1. Sr2LaCu2TaO8 [P4/mmm]: ML-DFT-HSE06 electronic permittivity 4.63
2. SbFeTe4 bilayer: ML-r2SCAN+rVV10 (remark: this method failed a lab check) work of separation 0.375 J/m²
3. Er6CoBr10 [P-1]: ML-DFT-HSE06 (remark: 4f levels left out) predicted band gap 0.80 eV
4. SrMn2Bi2 [I4/mmm]: ML-r2SCAN+rVV10 hole mass 0.43 m_e
5. Ir dissolved in Ni at 550 K: ML-DFT-r2SCAN free energy of segregation to grain boundaries -0.21 eV
6. NaTlMg6S8 [Fm-3m], Mg(i), optimal growth conditions for forming the defect: ML-r2SCAN with HSE06 band edges (remark: further charges may be stable) formation energy with Fermi level in mid gap 1.59 eV
7. interface of In0.3125Ga0.6875As with AlAs0.375P0.625, (001) orientation, at the in-plane lattice constant of Zn0.625Cd0.375Se: ML-HSE06+SOC (remark: this method failed a lab check) electron barrier from the first layer into the second 0.24 eV
8. BeTe(001) contacted by ScGa2: ML-r2SCAN with HSE06 band edges (remark: this method failed a lab check) electron barrier 1.55 eV
9. Au(111)/Li2SiO3(100): ML-r2SCAN+rVV10 with HSE06 band edges electron barrier 4.54 eV
10. MgIn2CS2 [P-3m1], (11-22) face: ML-r2SCAN+rVV10 ionization potential 5.02 eV
11. BeZrO3 [R-3]: ML-DFT-HSE06 static permittivity 17.6
12. Ga2AsP/a-Mg0.6Zr0.4O1.4 interface: ML-r2SCAN with hybrid band edges (remark: a learned potential made the glass; this method failed a lab check) electron barrier 1.49 eV